## CaAsO₃ (C2/c, no. 15)
ML-r2SCAN meta-GGA results
effective mass of a hole (m*h): 3.8 mₑ